Machine-learning estimates, not calculations

monoclinic HfO2, 1NN complex of the Nb_Hf substitutional defect with an interstitial Na atom by estimated HSE06 (remark: shallow levels aren't counted) => depth of the +2/+1 level below the CBM 2.2 eV